Note: every value here is a machine-learned estimate of the named method's result; none was calculated or measured. Some random noise has been added.

Our ML-estimated hybrid DFT (HSE06) estimate of the pair binding energy (neutral pair from neutral constituents, energy released on pairing) for a substitutional Au impurity at the Si site next to a substitutional Ga impurity at the Si site (AuSi–GaSi) in zinc blende Si$_{0.5}$Ge$_{0.5}$ (No. 216, an ordered alloy) is about 0.48 eV.
We report the ML-estimated hybrid DFT (HSE06) Eb (neutral pair from neutral constituents, positive if bound) for the As_Si-W_Ge associate in zinc-blende Si₀.₅Ge₀.₅ (F-43m, ordered alloy structure) as 1.3 eV.
Entry for a defect pair of a Ga dopant on a Si site and a Na dopant on a Si site in zinc-blende Si$_{0.5}$Ge$_{0.5}$ (modeled as an ordered alloy): ML-estimated hybrid DFT (HSE06) association energy (positive if bound) for neutral pair from neutral constituents = about 0.9 eV.
We consider the complex formed by a Cr-on-Si substitution and interstitial Ag in zincblende Si$_{0.5}$Ge$_{0.5}$ (ordered alloy structure), for which the ML-estimated hybrid DFT (HSE06) pairing energy (positive = bound) for neutral defects is 2.64 eV.
Based on ML-estimated hybrid DFT (HSE06), the E_bind for neutral pair from neutral constituents (positive = bound) for the complex formed by the Co interstitial and the Ru interstitial in diamond-cubic Ge (#227) is estimated at about 1.28 eV.
System: the Se-Ni pair (Se<sub>Ge</sub>–Ni<sub>i</sub>) in germanium; functional: ML-estimated hybrid DFT (HSE06); binding energy for neutral defects (positive = bound): about 0.83 eV.
